compound	symmetry	system	method	remark	result
AlS	Fm-3m	(110) surface	ML-r2SCAN+rVV10	-	E_vac − E_F 4.08 eV
AgCuFeCrO4	Pmm2	-	ML-r2SCAN+U	-	B_0 155 GPa
CeEuZn₂Si₂I₂(1 1 2) surface	P4̄m2	-	ML-DFT (r2SCAN)	-	E_vac − E_F 3.60 eV
Sr₃Co₂O₆	R3̄c	-	ML-r2SCAN+rVV10	-	B_0 128 GPa
strontium(111)/pentamolybdenum trisilicide (101) stack	-	-	ML-r2SCAN+rVV10	this method failed a lab check	ideal work of separation (W_sep) 2.12 J/m²
ZnNdAsO	R3m	neutral O vacancy, O-rich	ML-DFT (r2SCAN)	-	formation energy E_f 6.26 eV
La2YB3O9	C2/c	-	ML-hybrid DFT (HSE06)	-	predicted band gap 6.78 eV
GaAsO₄	Cmcm	absolute temperature 300 K	ML-DFT (r2SCAN)	-	lattice thermal conductivity κ_pure of isotopically pure material 10.7 W/(m K)
Zr	P6₃/mmc	dilute Cr dopant	ML-DFT (r2SCAN)	-	solution energy E_sol (elemental solute reference) 0.77 eV
ordered NaBr₀.₂₅Cl₀.₇₅	Pm3̄m	-	ML-DFT (r2SCAN)	-	formation energy -2.03 eV atom⁻¹
Cu₂GeSeS₂	Cmc2₁	-	ML-DFT (r2SCAN)	-	B_0 77 GPa
NaIrGa₆	P4/mmm	-	ML-DFT (r2SCAN)	-	plasma energy ħω_p 5.53 eV
W₃TcS₈	P6̄m2	-	ML-r2SCAN+D4	-	formation energy -0.87 eV atom⁻¹
film of LaOs₂ on diamond(100)	-	-	ML-r2SCAN with HSE06 band edges	this method failed a lab check	φ_Bn 4.03 eV
TbMn2Si7Se6	Ibam	Si and Se on each other's sites, charge: 0	ML-DFT (r2SCAN)	-	energy cost of swapping two nearby atoms 2.69 eV
Ge₀.₉₀₆₂₅Sn₀.₀₉₃₇₅–Si₀.₁₅₆₂₅Ge₀.₈₄₃₇₅ heterointerface on a (001) Si₀.₃₁₂₅P₀.₆₈₇₅ substrate	-	-	ML-HSE06+SOC	this method failed a lab check	VBO (Ge₀.₉₀₆₂₅Sn₀.₀₉₃₇₅ relative to Si₀.₁₅₆₂₅Ge₀.₈₄₃₇₅) 0.37 eV
FeP	F-43m	(111) surface	ML-RPBE	-	DFT-RPBE adsorption energy E_ads of O 0.26 eV
In₂Al₂Te₂Se₃	P3̄m1	absolute temperature 300 K	ML-r2SCAN+rVV10	-	lattice thermal conductivity κ_pure of isotopically pure material 5.5 W/(m K)
Ta₃Nb₈Pt₂	P1̄	-	ML-DFT (r2SCAN)	-	plasma energy ħω_p 3.43 eV
Fe₄Al₄Ge	P4/m	-	ML-r2SCAN, quasi-harmonic to first order	-	α_V/3 at 300 K (r2SCAN) 12.4 10⁻⁶/K
TlSe₂O₆	P4₂/mnm	-	ML-DFT (r2SCAN)	-	formation energy -0.58 eV atom⁻¹
NiW2Pt2	P4/mmm	(001) surface	ML-DFT (r2SCAN)	-	surface energy σ 2.28 J/m²
ordered CdTe₀.₅Se₀.₅(022̄1) surface	R3m	-	ML-r2SCAN+rVV10	-	surface energy σ 0.49 J/m²
β-AlGaO3/β-Al0.25In0.5Ga1.25O3 on β-Al0.75Ga1.25O3(−201)	-	-	an ML model of a dielectric-dependent hybrid+SOC	this method failed a lab check	CBO (β-Al₀.₂₅In₀.₅Ga₁.₂₅O₃ relative to β-AlGaO₃) -1.02 eV
amorphous In64Sn23Si13 oxide	-	-	ML-DFT (r2SCAN)	a learned potential made the glass	total dielectric constant (electronic + ionic) 14.3
amorphous Mg₀.₅B₀.₅O₀.₅N₀.₅	-	-	ML-r2SCAN with HSE06's shift	a learned potential made the glass; this method failed a lab check	predicted E_g (Tauc) 4.63 eV
SrB₂O₂(1 0 3) surface	I4/mmm	-	ML-DFT (PBEsol)	-	surface energy σ 0.46 J/m²
Sr₃P₂O₈(011̄2) surface	R3̄m	-	ML-r2SCAN+rVV10	-	surface energy σ 1.00 J/m²
Ba₀.₅Pb₀.₅Zr₀.₅Sn₀.₅O₃–KTa₀.₅Sb₀.₅O₃ heterointerface on a (001) LaAl₀.₅In₀.₅O₃ substrate	-	-	an ML model of a dielectric-dependent hybrid+SOC	this method failed a lab check	VBO (Ba₀.₅Pb₀.₅Zr₀.₅Sn₀.₅O₃ relative to KTa₀.₅Sb₀.₅O₃) 0.92 eV
NaSr2IO6	Fm-3m	-	ML-DFT (r2SCAN)	-	electron band mass 0.50 m_0
AlLu₂S₄I	P4/mmm	I vacancy	ML-hybrid DFT (HSE06)	further charges may be stable	transition level ε(+1/0) measured from the VBM 2.34 eV
ZrAs on Ge(110)	-	-	ML-r2SCAN with HSE06 band edges	this method failed a lab check	φ_Bn 0.48 eV